Pm-3n Mo3Si(111)/P3121 Se(10-10) interface
functional: ML-r2SCAN+rVV10 with HSE06 band edges
remark: this method failed a lab check
p-type Schottky barrier: 0.38 eV

ScZrCrSi2 in C2/m
functional: ML-DFT-r2SCAN
E_coh with spin-orbit coupling: 5.19 eV atom⁻¹

amorphous CoCNH (atomic ratio Co:C:N:H = 8:61:11:20, density 2.918 g/cm³)
functional: ML-r2SCAN+rVV10
remark: a learned potential made the glass; the potential biases the coordination
mean coordination number: 3.7

Fe-Cu-Al compound FeCu5Al6 in Immm, No. 71
functional: ML-DFT-r2SCAN
avg. Im ε_inter for λ from 800 to 2500 nm: 37.9

Be2MgBa9C3N12 in P2, No. 3
functional: ML-r2SCAN + spin-orbit coupling
band gap E_g including spin-orbit coupling (r2SCAN): 1.58 eV

La-Mn-Ga compound La5MnGa2 in I4/mcm, No. 140
functional: ML-DFT-r2SCAN
current spin polarisation P: 4 %

La-Th-Ga-Pt compound La12Th4Ga6Pt9 in C2/m, No. 12
functional: ML-DFT-r2SCAN
elastic modulus c33: 103 GPa

Cs2Te4U6S17 in P4/mnc, No. 128
functional: ML-DFT-HSE06
estimated smallest direct band-gap energy E_g,dir: 1.37 eV